Properties predicted by machine learning for materials that may not exist

KNa3Al3AgTe7 in I-42m, native tellurium interstitial (Te_i) by ML-r2SCAN+rVV10 with HSE06 band edges (remark: further charges may be stable) → donor level (+/0) above E_v 0.39 eV
In0.375Al0.125Ga0.5As0.8125P0.1875/In0.5Al0.5As on InP(001) by ML-HSE06 + spin-orbit coupling (remark: this method failed a lab check) → CBO (In0.5Al0.5As − In0.375Al0.125Ga0.5As0.8125P0.1875) 0.26 eV
iridium (001)–N-terminated δ-MoN-type molybdenum mononitride (11−20) interface by ML-r2SCAN+rVV10 (remark: this method failed a lab check) → interface separation energy 3.11 J/m²
Ca2Sn3O8 in C2/m, temperature: 300 by ML-DFT (r2SCAN) → directionally averaged lattice thermal conductivity κ_l at 300 K for a monoisotopic composition (Peierls–Boltzmann equation, r2SCAN) 11.1 W/m-K
Mg2Ti3C2O3 in R-3m by ML-hybrid DFT (HSE06) → predicted E_gap 0.00 eV
CaO in Fm-3m, calcium-site lanthanum (LaCa) by ML-PBE0 (remark: further charges may be stable) → acceptor level (0/-) above E_v 6.01 eV
P-42_1c tetrapalladium sulfide (110) on top of Fm-3m lithium bromide (100) by ML-r2SCAN+rVV10 (remark: this method failed a lab check) → work of separation per unit area 0.83 J/m²
amorphous Al64H36 at 1.923 g/cm³ by ML-r2SCAN+rVV10 (remark: a learned potential made the glass) → modulus of elasticity in tension 73 GPa
Li8Ta2O9 in P-1, lithium-site magnesium (MgLi), at the chemical potential limit most favorable to the defect by ML-r2SCAN with HSE06 band edges (remark: further charges may be stable) → midgap formation energy -1.19 eV
K0.5Ag0.5Ta0.75Nb0.25O3/La0.5Y0.5Ga0.25Sc0.75O3 on LaSc0.75In0.25O3(001) by an ML model of a dielectric-dependent hybrid + spin-orbit coupling (remark: this method failed a lab check) → CBO (La0.5Y0.5Ga0.25Sc0.75O3 − K0.5Ag0.5Ta0.75Nb0.25O3) 2.80 eV
tin (100)–spinel-type magnesium gallate (001) interface by ML-r2SCAN+rVV10 with HSE06 band edges → electron Schottky barrier 1.48 eV
NaGaSb4 in Pnma, at a temperature of 300 K by ML-r2SCAN+rVV10 → lattice thermal conductivity κ_pure of isotopically pure material 0.99 W/m-K